Formula & Space group & Method & Result \\
\hline
PbSb$_{2}$Nb$_{2}$O$_{9}$ & Cmc2$_{1}$ & ML-r²SCAN & electronic permittivity 5.68 \\
K2Ge3As3 & Pnnm & ML-r²SCAN & electronic permittivity by r2SCAN 7.76 \\
RbPS2F2 & Pnma & ML-r²SCAN & electronic permittivity 2.69 \\
MgAu$_{2}$O$_{4}$ & I4$_{1}$ & ML-r²SCAN+U and HSE06 & electronic permittivity 5.68 \\
Mg3FeO4 & P-1 & ML-HSE & electronic permittivity 3.42 \\
Cd2ZnGa3As3S3 & Pmm2 & ML-r²SCAN & electronic permittivity by r2SCAN 8.2 \\
TeO & C2 & ML-HSE & electronic permittivity 7.40 \\
Y$_{2}$S$_{3}$ & Pnma & ML-HSE & electronic permittivity 6.63 \\
Y$_{7}$VI$_{7}$OF$_{59}$ & P$\bar{1}$ & ML-r²SCAN and r²SCAN+rVV10 & electronic permittivity 2.39 \\
CaS$_{2}$O$_{7}$ & P$\bar{1}$ & ML-r²SCAN & electronic permittivity by r2SCAN 2.14 \\
Li2S & C2/m & ML-r²SCAN & electronic permittivity by r2SCAN 3.57 \\
Pr2Zr2O7 & Fd-3m & ML-r²SCAN & electronic permittivity 4.44 \\
YBi$_{7}$Ti$_{16}$O$_{44}$ & P1 & ML-HSE & electronic permittivity 5.39 \\
FrKNaSb & P-3m1 & ML-HSE & electronic permittivity 6.52 \\
NdHo$_{3}$Se$_{6}$ & P2$_{1}$/m & ML-r²SCAN & electronic permittivity 7.29 \\
Pb$_{8}$Fe$_{3}$F$_{24}$ & P$\bar{1}$ & ML-HSE & electronic permittivity 3.14 \\
Ag2CsIrI3Br3 & P21/m & ML-r²SCAN & electronic permittivity by r2SCAN 4.40 \\
GdIn$_{3}$O$_{6}$ & P2$_{1}$2$_{1}$2$_{1}$ & ML-r²SCAN & electronic permittivity 4.41 \\
Dy8Mo3W9O48 & Pmn21 & ML-r²SCAN & electronic permittivity by r2SCAN 3.02 \\
W$_{2}$SiO$_{6}$ & C2/m & ML-r²SCAN & electronic permittivity 7.05 \\
K$_{6}$Ba$_{4}$Bi$_{2}$Te$_{7}$ & F$\bar{4}$3m & ML-r²SCAN and r²SCAN+rVV10 & electronic permittivity 5.19 \\
Sr5As2O2 & P4/mmm & ML-r²SCAN & electronic permittivity 6.09 \\
Ag2PbO2 & C2/c & ML-r²SCAN & electronic permittivity by r2SCAN 6.76 \\
NaSnBrF$_{2}$ & R3m & ML-HSE & electronic permittivity 3.15 \\
Sr$_{2}$MnZrO$_{6}$ & P2$_{1}$/c & ML-HSE & electronic permittivity 4.95 \\
FeVSi2O6 & C2/c & ML-PBEsol+U & electronic permittivity 3.66 \\
Si$_{11}$Sn$_{2}$Ge$_{10}$Bi$_{12}$ & P2$_{1}$ & ML-r²SCAN & electronic permittivity 18.0 \\
Na$_{2}$ThWO$_{6}$ & Cmc2$_{1}$ & ML-r²SCAN & electronic permittivity by r2SCAN 3.55 \\
Mg$_{2}$Ga$_{2}$O$_{5}$ & C2 & ML-HSE & electronic permittivity 3.23 \\
Mg16Be7SnSe8S16 & Pm & ML-r²SCAN & electronic permittivity by r2SCAN 4.67 \\
K3Li4Ag2Sb3Se12 & P4bm & ML-HSE & electronic permittivity 5.15 \\
Ca$_{2}$V$_{3}$O$_{8}$ & C2/m & ML-r²SCAN+U and HSE06 & electronic permittivity 4.38 \\